Estimated by a model fitted to DFT

{"compound": "P63/mmc Cd(0001) on P42/mnm MoO2(100)", "method": "ML-r2SCAN+rVV10", "work of separation W_sep [J m⁻²]": 0.72}
{"compound": "α-Ga (001) grown on fcc Pd (100)", "method": "ML-r2SCAN+rVV10", "work of separation W_sep [J m⁻²]": 4.14}